These calculated values have been blurred a little, so none is exact.

The approximate HSE06+SOC prediction for the band offset CBM(AlP0.8125Sb0.1875) − CBM(Al0.5625Ga0.4375As0.8125P0.1875) of the Al0.5625Ga0.4375As0.8125P0.1875/AlP0.8125Sb0.1875 heterojunction on GaAs(001) is about -0.41 eV.
We report the approximate HSE06+SOC band offset CBM(MgTe) − CBM(Hg0.25Cd0.75S0.0625Te0.9375) for the Hg0.25Cd0.75S0.0625Te0.9375/MgTe heterojunction on CdTe(001) as about 1.2 eV.
With the approximate HSE06+SOC functional, the band offset CBM(In0.0625Ga0.9375Sb) − CBM(In0.875Ga0.125As0.5Sb0.5) for the In0.875Ga0.125As0.5Sb0.5/In0.0625Ga0.9375Sb heterojunction on Al0.9375Ga0.0625Sb(001) works out to about 0.57 eV.
The approximate HSE06+SOC data give the band offset CBM(Ge) − CBM(Si0.6875Ge0.3125) for the Si0.6875Ge0.3125/Ge heterojunction on Si0.25Ge0.75(001) as about 0.6 eV.
When Al0.125Ga0.875As0.8125P0.1875/In0.25Al0.75As on GaAs(001) is treated with approximate HSE06+SOC, the band offset CBM(In0.25Al0.75As) − CBM(Al0.125Ga0.875As0.8125P0.1875) is -0.01 eV.
For the band offset CBM(InAs0.875Sb0.125) − CBM(Al0.9375Ga0.0625Sb) of Al0.9375Ga0.0625Sb/InAs0.875Sb0.125 on InAs(110), approximate HSE06+SOC yields -1.17 eV.
For the AlAs0.875Sb0.125/GaAs heterojunction on GaAs(001), we find the approximate HSE06+SOC band offset CBM(GaAs) − CBM(AlAs0.875Sb0.125) to be -0.26 eV.
